Surrogate-model predictions

{"compound": "Fm-3m Cu(111) on P63/mmc Tl(10-10)", "method": "ML-predicted r2SCAN+rVV10", "interfacial work of separation [J/m^2]": 1.74}
{"compound": "Fm-3m YH2(110) on Fm-3m Ag(110)", "method": "ML-predicted r2SCAN+rVV10", "interfacial work of separation [J/m^2]": 1.62}
{"compound": "Pm-3m YZn(100) on Pm-3m TbMg(100)", "method": "ML-predicted r2SCAN+rVV10", "interfacial work of separation [J/m^2]": 2.44}
{"compound": "Pm-3m ErMg(100)/P6_422 TaSi2(10-10)", "method": "ML-predicted r2SCAN+rVV10", "interfacial work of separation [J/m^2]": 3.48}